formula  space group  case  functional  remark  result
Ag(111) on a Li2SiO3(100) substrate  -  -  ML-r2SCAN+rVV10 with HSE06 band edges  -  Ec − EF at the interface 3.74 eV
P42/n Nb3Si(100) on I4/mmm Ca4Sb2O(001)  -  -  ML-r2SCAN+rVV10  this method failed a lab check  interfacial work of separation 1.65 J m-2
Ti(0001) on TiO2-ended SrTiO3(001) (cubic perovskite structure)  -  -  ML-r2SCAN+rVV10 with HSE06 band edges  -  Ec − EF at the interface -0.01 eV
ULa3Cs3S8  R-3m  -  ML-r2SCAN+rVV10  -  effective mass (holes) 10.0 m_0
ScAsS3  Pnma  antisite Sc on the As sublattice (Sc_{As})  ML-r2SCAN+rVV10 with HSE06 band edges  further charges may be stable  (+/0) thermodynamic transition level above the valence band edge 0.13 eV
BaBiON  P21/c  -  ML-r2SCAN  -  effective mass (holes) 1.41 m_0
Zr3C2N(001) surface  P4/nmm  -  ML-r2SCAN  -  work function Φ 2.62 eV
amorphous Al81Zr19 oxynitride with 24% N  -  -  ML-r2SCAN  a learned potential made the glass  DC dielectric constant 12.1
AsSbO5  C2/c  neutral vacant O site (Va_{O}), O-rich  ML-r2SCAN  -  ΔEf 2.27 eV
Ba2RhPt  R3m  (01-18) surface  ML-r2SCAN+rVV10  -  work function Φ 2.50 eV
Sb(01-12)–monolayer InSe interface  -  -  ML-r2SCAN+rVV10  -  work per unit area to rigidly separate the interface 0.30 J m-2
I4/mcm Hf2Ge(101) on P63/mmc LiO(0001)  -  -  ML-r2SCAN+rVV10 with HSE06 band edges  this method failed a lab check  Ec − EF at the interface 2.28 eV
LiNbO3 (LN)  R3c  H in an interstitial position (H_{i})  ML-HSE06  further charges may be stable  (+/0) thermodynamic transition level above the valence band edge 4.39 eV
KH4F5  Cc  -  ML-r2SCAN  -  effective mass of electrons 0.62 m_0
hexagonal K3P(10-10) contacted by trigonal Ta2C(0001), coincidence cell 2  -  -  ML-r2SCAN+rVV10 with HSE06 band edges  this method failed a lab check  Ec − EF at the interface 0.25 eV
InP (indium(III) phosphide)  F-43m  vanadium dopant on a P site  an ML model of the study of a defect (r2SCAN+rVV10, against HSE06's band edges)  further charges may be stable  energy of formation of the defect with the Fermi energy at the gap centre, in the growth limit that favours it 2.70 eV
junction between Sn0.125Ge0.875 and Ge0.15625Si0.84375, strained to Si0.75Ge0.25 (001)  -  -  ML-HSE06+SOC  this method failed a lab check  conduction-band offset (Si0.84375Ge0.15625 minus Ge0.875Sn0.125) -0.29 eV
InIrFe2  Fm-3m  -  ML-r2SCAN  -  E_form 0.04 eV per atom
GaAs0.25P0.75/GaAs0.375P0.625 on Ge(110)  -  -  ML-HSE06+SOC  this method failed a lab check  conduction-band offset (GaAs0.375P0.625 minus GaAs0.25P0.75) 0.02 eV
CoTl3La3Sb3O19  P-3  -  ML-r2SCAN+U  -  effective mass of electrons 3.1 m_0
junction between Zn0.8125Mg0.1875Se0.0625Te0.9375 and MgTe0.75Se0.25, strained to Zn0.5Mg0.5Se (001)  -  -  ML-HSE06+SOC  this method failed a lab check  valence-band offset (Zn0.8125Mg0.1875Se0.0625Te0.9375 minus MgSe0.25Te0.75) 0.59 eV
monoclinic Ag2SiS3(001) contacted by cubic FeCo(110)  -  -  ML-r2SCAN+rVV10 with HSE06 band edges  this method failed a lab check  Ec − EF at the interface 1.02 eV
I4/mmm Tb2O2Te(103) on F-43m InP(100), fit 2  -  -  ML-r2SCAN+rVV10  this method failed a lab check  interfacial work of separation 0.99 J m-2
Si29Se71 glass (at.%)  -  -  ML-r2SCAN+D3  a learned potential made the glass  formation energy E_f -0.35 eV per atom